# Output of a DFT surrogate for materials that may not exist (not simulated directly)

When rhombohedral CoGeF6 (R-3, rhombohedral) is calculated with ML-r2SCAN+U and HSE06, the highest polar longitudinal frequency is 694 cm-1.

When trigonal CuNaP2Se6 (P-31c, trigonal) is calculated with ML-r2SCAN+rVV10, the estimated gap slope with log volume is 0.49 eV.

When monoclinic BiCo2F9 (C2, monoclinic) is calculated with ML-r2SCAN+U, the hole density of states mass is 4.8 m_e.

We ran ML-r2SCAN meta-GGA on Sc3AlCrSi4Ge2 (Pbam) and found that its colour CIELAB (L*) is 77.7.

When monoclinic calcium chloride iodide (CaICl) (C2/m, monoclinic) is calculated with ML-r2SCAN+rVV10 shifted to the HSE06 gap, the refractive index at 589 nm is 1.85.

We ran ML-r2SCAN meta-GGA on monoclinic Ca2PtNi (P2_1/m, monoclinic) and found that its longitudinal sound speed is 3.89 km/s.

When monoclinic BaGa2TeO6 (C2/c, monoclinic) is calculated with ML-r2SCAN meta-GGA, the volume is 15.3 Å³ per atom.

When the interface between Pd2Ga and Ge(001) is calculated with ML-r2SCAN with HSE06 band edges (remark: this method failed a lab check), the hole barrier is 0.05 eV.

We ran ML-r2SCAN meta-GGA on ScCo6Ge4Si2 (P6/mmm) and found that its largest spin moment within a sphere is 0.40 μB.

When cubic GdAg3Ga4O12 (Im-3, cubic) is calculated with ML-r2SCAN with spin–orbit coupling, the conduction spin splitting coefficient α is 0.0000 eV Å.

When monoclinic HfTiCr2Si2 (P2/m, monoclinic) is calculated with ML-r2SCAN meta-GGA, the longitudinal sound speed is 6.09 km/s.

When Zr2Cu2GeSnAs2 (I4/mmm) is calculated with ML-r2SCAN meta-GGA, the interband ε2 (5 eV) is 11.1.